Estimated by a model fitted to DFT

When C_O–Y_Si in quartz (silicon dioxide) (P3221, #154) is calculated with ML-predicted hybrid DFT (HSE06), the binding energy of the complex (neutral pair from neutral constituents, positive = bound) is 2.79 eV.

We ran ML-hybrid DFT (HSE06) on Zr_Ge–Cl_i in argutite (germanium oxide) (remark: shallow levels aren't counted) and found that its (+/−) charge transition level above the VBM is 2.95 eV.

We ran ML-predicted hybrid DFT (HSE06) on interstitial arsenic (As_i) diffusion in rutile stannic oxide (P42/mnm, #136) (charge state +1) and found that its migration barrier is 0.73 eV.

We ran ML-hybrid DFT (HSE06) on I on O's site next to P on Ga's site in beta-Ga2O3 (C2/m) (remark: shallow levels aren't counted) and found that its (5+/3+) charge transition level above the VBM is 0.22 eV.

When Lu on Hf's site next to interstitial Cr in monoclinic HfO2 (P21/c) is calculated with estimated hybrid DFT (HSE06), the binding energy of the complex ((Lu_Hf–Cr_i)^+ formed from Lu_Hf^- + Cr_i^2+, positive = bound) is 0.7 eV.

When N migration by the interstitial mechanism in SiC (P63mc) (4H, charge +2) is calculated with ML-predicted hybrid DFT (HSE06), the migration barrier is 2.3 eV.

When magnesium-vacancy-assisted migration of magnesium-site rhenium in rock-salt magnesia (Fm-3m, #225) (charge state -2) is calculated with surrogate DFT (r2SCAN), the migration barrier is 2.72 eV.

We ran surrogate hybrid DFT (HSE06) on C_i–Li_i in rutile titania (remark: shallow levels aren't counted) and found that its (+/0) charge transition level below the CBM is 0.44 eV.

We ran ML-estimated hybrid DFT (HSE06) on Fe_Ga–Zr_Ga in zinc-blende gallium(III) arsenide and found that its binding energy of the complex ((Fe_Ga–Zr_Ga)^+ formed from Fe_Ga^0 + Zr_Ga^+, positive = bound) is 0.12 eV.

We ran ML-predicted hybrid DFT (HSE06) on La_Zr–Mn_i in monoclinic zirconium oxide and found that its binding energy of the complex ((La_Zr–Mn_i)^0 formed from La_Zr^- + Mn_i^+, positive = bound) is 0.51 eV.

When Be_In–Hf_Zn in indium gallium zinc oxide (P2/m, #10) (chemically ordered alloy) is calculated with ML-estimated hybrid DFT (HSE06), the binding energy of the complex ((Be_In–Hf_Zn)^2+ formed from Be_In^0 + Hf_Zn^2+, positive = bound) is 0.28 eV.

When Ti_La–Y_La in hexagonal lanthanum(III) oxide (P-3m1, #164) is calculated with surrogate hybrid DFT (HSE06) (remark: shallow levels aren't counted), the (2+/+) charge transition level above the VBM is 0.45 eV.

We ran ML-predicted hybrid DFT (HSE06) on Ba_C–O_C in diamond (carbon) and found that its binding energy of the complex ((Ba_C–O_C)^2- formed from Ba_C^2- + O_C^0, positive = bound) is 5.24 eV.

When Au_Si–Pd_Si in c-elemental silicon is calculated with estimated hybrid DFT (HSE06), the binding energy of the complex ((Au_Si–Pd_Si)^- formed from Au_Si^- + Pd_Si^0, positive = bound) is 1.59 eV.

We ran estimated hybrid DFT (HSE06) on Y_Ga–Cu_i in alpha-gallium(III) nitride (remark: shallow levels aren't counted) and found that its (2+/+) charge transition level above the VBM is 0.59 eV.

When Ba on Zn's site next to a vacancy of Zn in wurtzite ZnO (P63mc) is calculated with surrogate hybrid DFT (HSE06), the binding energy of the complex ((Ba_Zn–Va_Zn)^2- formed from Ba_Zn^0 + Va_Zn^2-, positive = bound) is 0.77 eV.